Estimates, from a fitted model

compound | ML-estimated band gap [eV]
Mn₀.₁₂Cd₃.₈₈GeS₆Co₀.₀₀₅ = 2.50
Eu10S14O = 1.65
Rb5Li4Lu3S9 = 3.60
Ga₂GeSe₅ = 2.07
VBr3O = 1.68
Ba₀.₄₁Sr₁.₅₉ZnWO₆ = 3.63
Ga₀.₉₄Sc₀.₀₆Te = 1.44
Ba₀.₂₅Mo₂O₁₆Sr₀.₇₅V₄ = 1.95
Cu₀.₀₂K₁.₉₈S₃ = 2.12
monoclinic Nb₂K₃AsTe₁₁ (space group #9) = 0.83
RuSe₁.₈₄Te₀.₁₆ = 0.78
K₂.₄Ag₀.₆CrC₆N₆ = 3.48
AlN0.95C0.05 = 5.84
Gd₂Sn₁.₉Pt₀.₁O₇ = 4.47
OsS₁.₉₆Se₀.₀₄ = 2.01
MnAg₃.₆Li₀.₄Sb₂S₆ = 1.58
Ag3As0.2S3Sb0.8 = 1.95
Ca0.69Mg0.31O = 6.79
SmFO = 6.10
SrPt₀.₂Ir₀.₈O₃ = 0.29
Pr₃SbO₃ = 0.94
Rb₀.₀₈Na₂.₉₂VS₄ = 2.16
O0.9S0.1 = 4.07
ZrCaSe₀.₀₆S₂.₉₄ = 2.03
Sr₂SmNb₀.₁Ta₀.₉O₆ = 4.26
Na2HgGe2S6 (space group Cc) = 2.68
GeB₂₅O₃₉ = 5.35
MgNa₄As₂ = 1.23
Cr2.4Ga0.6Te4 = 0.34
Ga₁.₁₉Sb₀.₈₁Te₀.₁₅ = 0.67
cubic In₀.₂₉Ga₀.₇₁P (space group #216) = 2.18
CH3SnBr3 = 3.22